amorphous Nb18.4La8.6Ti4.8O68.3
functional: ML-r2SCAN+rVV10
remark: a learned potential made the glass
tensile modulus: 80 GPa

B1 C3 Cu4 N2 (P3m1, #156), (0001)-oriented surface
functional: ML-r2SCAN+rVV10
vacuum work function: 5.19 eV

Cr1 La1 O6 Sn1 Sr1 (Pc, #7)
functional: ML-hybrid DFT (HSE06)
predicted band-gap energy: 3.97 eV

amorphous Mg26Si13.2Y3.4O57.4
functional: ML-r2SCAN with HSE06's shift
remark: a learned potential made the glass; this method failed a lab check
predicted optical band gap (Tauc): 5.55 eV